Machine-learning estimates, not calculations

Compound  Space group  Case  Method  Result
wurtzite GaN  -  complex formed by an Ag atom occupying a Ga lattice site and a vacancy on the N sublattice  ML-HSE06  complex binding energy for neutral defects (> 0 is attractive) 4.43 eV
low quartz (SiO2)  -  complex formed by an As atom occupying an O lattice site and a C interstitial  ML-estimated HSE06  complex binding energy for Fermi level in the middle of the gap (> 0 is attractive) 3.3 eV
theta-Al2O3  -  complex formed by a Nb atom occupying an Al lattice site and a Cl interstitial  ML-HSE06  complex binding energy for Nb_Al^+1 + Cl_i^0 ⇌ (Nb_Al–Cl_i)^+1 (> 0 is attractive) 1.31 eV
3C-SiC  F-43m  complex formed by an In atom occupying a Si lattice site and a Sc atom occupying a C lattice site  surrogate HSE06  complex binding energy for neutral defects (> 0 is attractive) 2.1 eV
zinc-blende GaAs  F-43m  complex formed by a Se atom occupying an As lattice site and a vacancy on the As sublattice  estimated HSE06  complex binding energy for Fermi level in the middle of the gap (> 0 is attractive) 0.35 eV
monoclinic ZrO2  -  complex formed by an In atom occupying a Zr lattice site and a K atom occupying a Zr lattice site  surrogate HSE06  complex binding energy for In_Zr^-1 + K_Zr^-3 ⇌ (In_Zr–K_Zr)^-4 (> 0 is attractive) -0.31 eV
diamond cubic Si  Fd-3m  complex formed by a substitutional Mg dopant and a substitutional Sn dopant  estimated HSE06  complex binding energy for Mg_Si^-1 + Sn_Si^0 ⇌ (Mg_Si–Sn_Si)^-1 (> 0 is attractive) 0.31 eV
wurtzite AlN  -  complex formed by a Co interstitial and a H interstitial  ML-HSE06  complex binding energy for Co_i^+1 + H_i^+1 ⇌ (Co_i–H_i)^+2 (> 0 is attractive) -0.14 eV
zincite (ZnO)  -  complex formed by a Cr interstitial and the Zn self-interstitial  ML-predicted HSE06  complex binding energy for Fermi level at the valence band maximum (> 0 is attractive) -1.94 eV
C  Fd-3m  O on C's site next to interstitial Cl  ML-HSE06  complex binding energy for O_C^0 + Cl_i^+1 ⇌ (O_C–Cl_i)^+1 (> 0 is attractive) 3.76 eV
CuAu-type In0.5Ga0.5As  -  complex formed by a vacancy on the As sublattice and a Co interstitial, compositionally ordered alloy  estimated HSE06  complex binding energy for V_As^+1 + Co_i^+1 ⇌ (V_As–Co_i)^+2 (> 0 is attractive) 0.18 eV
periclase (MgO)  -  complex formed by a P atom occupying an O lattice site and a vacancy on the Mg sublattice  ML-HSE06  complex binding energy for P_O^+3 + V_Mg^-2 ⇌ (P_O–V_Mg)^+1 (> 0 is attractive) 4.98 eV
ceria (CeO2)  Fm-3m  complex formed by a Ba atom occupying a Ce lattice site and a Be atom occupying a Ce lattice site  ML-HSE06  complex binding energy for Ba_Ce^0 + Be_Ce^+1 ⇌ (Ba_Ce–Be_Ce)^+1 (> 0 is attractive) 1.49 eV
tetragonal GeO2  -  complex formed by a Ba atom occupying a Ge lattice site and a Cl atom occupying an O lattice site  ML-predicted HSE06  complex binding energy for Ba_Ge^-2 + Cl_O^+1 ⇌ (Ba_Ge–Cl_O)^-1 (> 0 is attractive) 1.33 eV
ferroelectric orthorhombic HfO2  -  complex formed by a Ti atom occupying a Hf lattice site and a Ni interstitial  ML-estimated HSE06  complex binding energy for neutral defects (> 0 is attractive) 0.6 eV
monoclinic Ga2O3  -  complex formed by a Li interstitial and a Ni interstitial  ML-HSE06  complex binding energy for neutral defects (> 0 is attractive) 0.19 eV
Si2N2O  Cmc2_1  complex formed by a B atom occupying a Si lattice site and a Zr atom occupying a Si lattice site  ML-estimated HSE06  complex binding energy for B_Si^0 + Zr_Si^0 ⇌ (B_Si–Zr_Si)^0 (> 0 is attractive) 0.53 eV
zinc-blende Si0.5Ge0.5  F-43m  complex formed by a Ga atom occupying a Ge lattice site and a Sc atom occupying a Ge lattice site, compositionally ordered alloy  ML-estimated HSE06  complex binding energy for Fermi level at the valence band maximum (> 0 is attractive) 0.05 eV
zinc-blende ZnSe  F-43m  complex formed by a Cl interstitial and a Na interstitial  surrogate HSE06  complex binding energy for Fermi level in the middle of the gap (> 0 is attractive) 0.63 eV
HfZrO4  Pc  Te on O's site next to Y on Zr's site, an ordered alloy  ML-HSE06  complex binding energy for Te_O^+2 + Y_Zr^-1 ⇌ (Te_O–Y_Zr)^+1 (> 0 is attractive) 0.64 eV
zinc-blende InP  -  complex formed by a C atom occupying an In lattice site and an Y atom occupying an In lattice site  ML-estimated HSE06  complex binding energy for neutral defects (> 0 is attractive) 0.3 eV
beta-Si3N4  P63/m  Na on Si's site next to P on N's site  ML-HSE06  complex binding energy for neutral defects (> 0 is attractive) 3.61 eV
rutile SnO2  P4_2/mnm  complex formed by an In atom occupying a Sn lattice site and a Mg atom occupying a Sn lattice site  estimated HSE06  complex binding energy for In_Sn^-1 + Mg_Sn^0 ⇌ (In_Sn–Mg_Sn)^-1 (> 0 is attractive) 0.55 eV
c-In2O3  -  complex formed by a K atom occupying an In lattice site and a Zr atom occupying an In lattice site  surrogate HSE06  complex binding energy for K_In^-2 + Zr_In^+1 ⇌ (K_In–Zr_In)^-1 (> 0 is attractive) 0.95 eV
zinc-blende GaP  F-43m  Be on Ga's site next to Y on Ga's site  ML-HSE06  complex binding energy for Be_Ga^-1 + Y_Ga^0 ⇌ (Be_Ga–Y_Ga)^-1 (> 0 is attractive) 0.15 eV
ZnGaInO4  P2/m  complex formed by a Ta atom occupying an In lattice site and an Y atom occupying an In lattice site, compositionally ordered alloy  estimated HSE06  complex binding energy for Ta_In^+2 + Y_In^0 ⇌ (Ta_In–Y_In)^+2 (> 0 is attractive) 0.17 eV
2H-MoS2  -  complex formed by a Cl atom occupying a S lattice site and the Mo self-interstitial  ML-HSE06  complex binding energy for Cl_S^0 + Mo_i^+1 ⇌ (Cl_S–Mo_i)^+1 (> 0 is attractive) 0.61 eV
wurtzite BeO  -  complex formed by a F atom occupying an O lattice site and a Ta atom occupying a Be lattice site  surrogate HSE06  complex binding energy for F_O^+1 + Ta_Be^-1 ⇌ (F_O–Ta_Be)^0 (> 0 is attractive) 2.48 eV
zircon-type HfSiO4  -  complex formed by a Cd atom occupying a Hf lattice site and a Na atom occupying a Si lattice site  surrogate HSE06  complex binding energy for Fermi level in the middle of the gap (> 0 is attractive) -1.75 eV
hexagonal La2O3  P-3m1  complex formed by an In atom occupying a La lattice site and an Y atom occupying a La lattice site  surrogate HSE06  complex binding energy for In_La^0 + Y_La^+1 ⇌ (In_La–Y_La)^+1 (> 0 is attractive) 0.25 eV